Estimates, from a fitted model

Columns: ML-estimated volume per atom [Å³]; ML-estimated ΔH_f [eV/atom]
NpS2Sb2: 24 -1.0
Pu2Te4F2S11: 25 -0.8
Na2PaF7: 13.6 -3.7
Cs3RbTh2O6: 22 -2.8
U6Au: 22 -0.05
UO13: 15.8 -0.50
Rb2Th3TiN3F9: 16.5 -3.3
Sr3UMo4O14: 13.7 -2.7
SnU2N10O24: 14.5 -0.79
P2_1/c K2UMoAs2S12: 26 -0.75
CsPrU2O8: 16.7 -3.3
Fddd UTa3O10: 13.0 -3.2
U3AuSe2: 24 -1.0
ThCs6NOF5: 26 -2.6
Cs3U2BrO7: 22 -2.9
Cs2U2Cr3O23: 18.5 -1.7
Th7Te2Pd2: 28 -0.80
U3(SnTe2)2: 29 -0.9
CsSbU6S16O6F30: 19.4 -2.3
Ba1.7Ca0.3InUO6: 15.4 -3.1
Rb3USe4O16: 17.2 -1.6
O2PU2: 16.8 -2.7
P6/mmm U2Hf: 21 -0.08
UAg4C3O11: 13.1 -1.5
Cs9PaBi3Cl23: 35 -1.9
PuPd4: 17.1 -0.55
MgSrPa2O7: 13.6 -3.6
UBr2O: 26 -2.5
UB2Rh: 12.4 -0.64
Cmcm UB: 14.2 -0.43
Fd-3m ThCo2: 16.4 -0.25
NaUBiO5: 15.2 -2.5